Estimates only: a machine-learned model predicted what each named method would give, and no value below is a calculation or measurement. Some random noise has been added.

Q: What is the estimated DFT-r2SCAN segregation energy (energy change on moving the dopant from inside the semiconductor to its most stable interface site) for the zinc interstitial at the plane of contact between RhSi (FeSi type) and Ge(001) (remark: an idealized interface)? A: -2.0 eV.
Turning to the Sn(100)/LaGaO₃(120) stack with an amount of sulfur equivalent to 0.38 ML between the layers (remark: not checked against measurements), the estimated DFT-r2SCAN relaxed work of adhesion amounts to 0.5 J m-2.
Note that the estimated DFT-r2SCAN separation energy per unit area (after relaxation, impurity kept on the side that minimizes the energy) for Rh(111) on Li₂O(111) with 1/4 ML of titanium where the two meet (remark: not checked against measurements) is 1.7 J m-2.
Estimated DFT-HSE06 | interstitial N paired with interstitial Au in zircon (ZrSiO4) | binding energy of the complex (energy released on pairing) for neutral defects | 1.8 eV
Estimated dopant segregation energy (best interface site relative to the semiconductor interior, negative if the interface is preferred) for an interface between Y and Ge(001) containing carbon on the Ge sublattice (remark: an idealized interface) (estimated DFT-r2SCAN): -1.7 eV.
The estimated r2SCAN+rVV10 data give the relaxed work of separation (cost per unit area of detaching the film, with the impurity on the more favourable face) for the Ni(111)-on-polar orthorhombic hafnia-structured ZrO₂(100) interface carrying 13.0 hydrogen atoms per square nanometre (remark: this method failed a lab check: a work of adhesion's change between two substrates) as 0.3 J m-2.
What does estimated DFT-HSE06 give for the complex binding energy (neutral pair from neutral constituents, positive if bound) of a pair made of silicon-site lithium and carbon in an interstitial position (Li_Si–C_i) in zinc-blende Si0.5Ge0.5 (long-range-ordered alloy)? about 2.43 eV.
